Estimates, from a fitted model

ML-estimated microhardness [GPa]
Ba2Hf2SiSn2 | 3.52
NdZrNb | 1.88
PdPt3 | 0.74
SmCuB$_{4}$ | 19.7
V$_{1.1}$Ge$_{2.9}$ | 5.9
Na0.94K0.06 | 0.115
RbV$_{3}$S$_{3}$ | 3.17
PrBaCuSe3 | 2.19